ML-r2SCAN meta-GGA predicts that triclinic Ba2CaO3 (space group #2) has a formation enthalpy of -2.83 eV atom⁻¹.